Estimates for ideal, clean interfaces

{"compound": "Ti(0001) bonded to GaPO4(01−12)", "method": "estimated r2SCAN+rVV10", "remark": "this method failed a lab check: a work of adhesion's change between two substrates", "interfacial cleavage energy [J/m^2]": 2.73}
{"compound": "Fm-3m ThP(100) on P63/mmc Mg(0001)", "method": "estimated r2SCAN+rVV10", "work of separation (WoS) [J/m^2]": 1.11}